Surrogate-model predictions

compound; theory; remark; work of separation [J/m²]
Im-3m Mo(110) on P-3m1 Ni2In3(10-10); surrogate r²SCAN+rVV10; -; 3.4
RbLuS2 (0001) [R-3m]/BiOBr (001) [P4/nmm] interface; surrogate r²SCAN+rVV10; -; 0.3
Al (111) deposited on pseudobrookite-structured Ta3N5 (011); surrogate r²SCAN+rVV10; this method failed its lab check; 1.3
Au (100) [Fm-3m]/PdTe2 (0001) [P-3m1] interface; surrogate r²SCAN+rVV10; -; 1.4
Pm-3n Nb3Sn(100) on I4/m Zr5Te4(100); surrogate r²SCAN+rVV10; -; 2.1
V(110) on HfSi(210) (FeB structure); surrogate r²SCAN+rVV10; this method has passed no lab check, and failed one on pairs that react; 4.3
MoSe2 (0001) [P63/mmc]/BaAl2Te4 (100) [P4/nbm] interface; surrogate r²SCAN+rVV10; -; 0.2
CuInSe2 (101) [I-42d]/K3AuO (110) [Pm-3m] interface; surrogate r²SCAN+rVV10; -; 0.4
I41md TaP(001) on Pnma Pt2Ge3(201); surrogate r²SCAN+rVV10; -; 3.9
Pm-3m Sc3InN(110) on Pm-3n Mo3Ga(110); surrogate r²SCAN+rVV10; -; 3.6
Al (100) [Fm-3m]/KNdS2 (10-14) [R-3m] interface; surrogate r²SCAN+rVV10; this method failed a lab check: work of separation; 0.6
SiTe2 (01-11) [P-3m1]/ZrC (100) [Fm-3m] interface; surrogate r²SCAN+rVV10; -; 1.1
LaPt2 (111) [Fd-3m]/ScSe (100) [Fm-3m] interface; surrogate r²SCAN+rVV10; -; 1.5
Fm-3m CoSi2(111) on P-3m1 MgO2H2(0001); surrogate r²SCAN+rVV10; this method failed a lab check: work of separation; 0.4
ThNiSn (110) [F-43m]/Bi2In4S9 (001) [P21/m] interface; surrogate r²SCAN+rVV10; -; 1.8
PbBr2 (001) [Pnma]/CaO2H2 (0001) [P-3m1] interface; surrogate r²SCAN+rVV10; -; 0.3